These calculated values have been blurred a little, so none is exact

Compound & Symmetry & Case & Theory & Remark & Result \\
\hline
4H-SiC & P63mc & Al on Si's site next to a vacancy of Si & approximate HSE06 & Al_Si–v_Si(+1) can rearrange into a lower defect; Al_Si–v_Si(0) can rearrange into a lower defect; Al_Si–v_Si can rearrange into a lower defect; at or just beyond a band edge in HSE06 & transition level above valence band (+1/0) 0.15 eV \\
ordered Hf$_{0.5}$Zr$_{0.5}$O$_{2}$ & #7 & ($\mathrm{C_{O}}$ + $\mathrm{Y_{Hf}}$) complex, ordered alloy & approximate HSE06 & - & transition level above valence band (-2/-3) 3.86 eV \\
monoclinic HfO2 & P21/c & F on O's site next to Y on Hf's site & approximate HSE06 & - & transition level above valence band (+1/0) 0.09 eV \\
monoclinic ZrO2 & P21/c & Cl on O's site next to interstitial H & approximate HSE06 & - & transition level above valence band (0/-1) 4.38 eV \\